These calculated values have been blurred a little, so none is exact

* AlAs (space group #216), Al-vacancy-assisted migration of Al-site Si, zinc-blende, q=-2: approximate DFT (r2SCAN) migration barrier (in all three dimensions) 2.66 eV